Estimated by a model fitted to DFT

Compound & Symmetry & Case & Functional & Remark & Result \\
\hline
monoclinic hafnium dioxide & P2$_{1}$/c, #14 & La$_{Hf}$-Be$_{i}$ & estimated HSE06 hybrid DFT & shallow levels aren't counted & trap level E$_{t}$ − E$_{v}$ (+2/+1) 0.33 eV \\
4H-silicon carbide & - & In$_{Si}$-P$_{C}$ & ML-estimated HSE06 hybrid DFT & - & E$_{bind}$ (energy cost of separating the pair) for neutral pair from neutral constituents 3.17 eV \\